Machine-learning estimates, not calculations

## gallium mononitride (GaN), C interstitial adjacent to a Ga interstitial
ML-hybrid DFT (HSE06) results
remark: shallow levels aren't counted
(+3/+2) CTL above the VBM: 1.1 eV